Properties predicted by machine learning

* amorphous Zn46Se33Sn21 oxide: ML-r²SCAN (remark: a learned potential made the glass) static dielectric constant 11.9
* amorphous Si67P18B15 oxide: ML-r²SCAN (remark: a learned potential made the glass) static dielectric constant 3.91
* glassy 89.8ZrO2-8.2HfO2-2Al2O3 (mol%): ML-r²SCAN (remark: a learned potential made the glass) static dielectric constant 23.3
* amorphous Ta79C21 oxide: ML-r²SCAN (remark: a learned potential made the glass) static dielectric constant 16.5